Estimated by a model fitted to DFT

Q: What does ML-HSE06 give for N on O's site next to Sc on Al's site in θ-Al2O3?
A: The binding energy with the Fermi level at the valence band's top is -0.09 eV.

Q: What does ML-HSE06 give for Si on Hf's site next to interstitial C in baddeleyite-type HfO2?
A: The energy lowering upon pairing, Si_Hf(0) + C_i(+1) → Si_Hf–C_i(+1) is 2.36 eV.

Q: What does ML-estimated HSE06 give for a Be interstitial beside Be in place of one C atom in C (Fd-3m)?
A: The binding energy at E_F = the conduction band's bottom is 1.64 eV.

Q: What does ML-predicted HSE06 give for the Al-on-Si substitution next to Pd substituting for Si in diamond cubic Si (Fd-3m)?
A: The E_B (neutral) is 1.27 eV.

Task: estimate the ML-HSE06 result for the Lu_Si substitutional defect paired with Hf occupying one Si site at nearest-neighbour distance in alpha-quartz SiO2.
Answer: binding energy (positive if they attract) (Hf_Si(0) + Lu_Si(-1) → Hf_Si–Lu_Si(-1)) -0.15 eV

Task: estimate the surrogate HSE06 result for the In_Ga-Mo_Ga complex in beta-Ga2O3.
Answer: binding energy, neutral complex from neutral partners 0 eV

Task: estimate the ML-predicted HSE06 result for scandium at a silicon site paired with an oxygen atom at an interstitial site in 4H-SiC.
Answer: binding energy (positive if they attract) (Sc_Si(0) + O_i(+1) → Sc_Si–O_i(+1)) 1.5 eV